Estimates for ideal, clean interfaces

ML-estimated r2SCAN+rVV10 gives hexagonal Li3P(10-10) on top of rhombohedral SnSb2Te4(0001) an interfacial work of separation of 0.4 J m⁻².

ML-estimated r2SCAN+rVV10 predicts that inverse perovskite Ti3AlN(100) on top of cubic CdS(110) (remark: this method failed a lab check: work of separation) has an interfacial work of separation of 1.8 J m⁻².

ML-estimated r2SCAN+rVV10 gives Cr(110) on top of YF3(010) (β-YF3 structure) (remark: this method failed a lab check: a work of adhesion's change between two substrates) an interfacial work of separation of 0.8 J m⁻².

ML-estimated r2SCAN+rVV10 predicts that cubic Fe(110) on top of orthorhombic BiInO3(100) (remark: this method failed a lab check: work of separation) has an interfacial work of separation of 2.4 J m⁻².